{"compound": "CuGeF6", "space_group": "P-31c", "method": "ML-r²SCAN", "C33 [GPa]": 102}
{"compound": "Ti3Np3MgS8", "space_group": "R-3m", "method": "ML-r²SCAN", "C33 [GPa]": 129}
{"compound": "La8Ga2Ge", "space_group": "Pm", "method": "ML-r²SCAN", "C33 [GPa]": 55}
{"compound": "C8H7NO6", "space_group": "P21/m", "method": "ML-r2SCAN+rVV10", "C33 [GPa]": 40}
{"compound": "LiMn2CrSi2O10", "space_group": "P-1", "method": "ML-r2SCAN+U", "C33 [GPa]": 223}
{"compound": "Y6Mg9Sn2Pd", "space_group": "Pbcm", "method": "ML-r²SCAN", "C33 [GPa]": 89}
{"compound": "Ba5Ca3MgPd8", "space_group": "P-1", "method": "ML-r²SCAN", "C33 [GPa]": 60}
{"compound": "ZrCuGe", "space_group": "P63/mmc", "method": "ML-r²SCAN", "C33 [GPa]": 190}
{"compound": "Hf4InSi", "space_group": "P-1", "method": "ML-r²SCAN", "C33 [GPa]": 212}
{"compound": "Hf2Bi", "space_group": "I4/mmm", "method": "ML-r²SCAN", "C33 [GPa]": 153}
{"compound": "C5Hf3O", "space_group": "P63/mcm", "method": "ML-r²SCAN", "C33 [GPa]": 376}
{"compound": "Sc3Ca2Pt2", "space_group": "C2/m", "method": "ML-r²SCAN", "C33 [GPa]": 86}
{"compound": "Pt5Cd2AlSi7", "space_group": "Fmm2", "method": "ML-r²SCAN", "C33 [GPa]": 228}
{"compound": "Tl6AsSe5", "space_group": "C2/m", "method": "ML-r²SCAN", "C33 [GPa]": 60}
{"compound": "Y2Bi2Te3Se3", "space_group": "Cm", "method": "ML-r2SCAN+rVV10 and r2SCAN", "C33 [GPa]": 45}
{"compound": "Y2Pt4Ge3P", "space_group": "P4mm", "method": "ML-r²SCAN", "C33 [GPa]": 213}
{"compound": "RhPdSn", "space_group": "Pnma", "method": "ML-r²SCAN", "C33 [GPa]": 240}
{"compound": "MnRh3Zn2", "space_group": "P-3m1", "method": "ML-r²SCAN", "C33 [GPa]": 336}
{"compound": "Zn4Cu3Ge", "space_group": "Pmm2", "method": "ML-r²SCAN", "C33 [GPa]": 160}
{"compound": "C6H8LiO4S2", "space_group": "P21212", "method": "ML-r2SCAN+rVV10 and HSE06", "C33 [GPa]": 31}
{"compound": "EuNi2Sb2", "space_group": "I4/mmm", "method": "ML-r²SCAN", "C33 [GPa]": 127}
{"compound": "HfIn2(BO3)2", "space_group": "P-1", "method": "ML-r²SCAN", "C33 [GPa]": 62}
{"compound": "Np2Rh2Sn", "space_group": "P4/mbm", "method": "ML-r²SCAN", "C33 [GPa]": 153}
{"compound": "Ta3Cu4Ge2", "space_group": "C2/m", "method": "ML-r²SCAN", "C33 [GPa]": 317}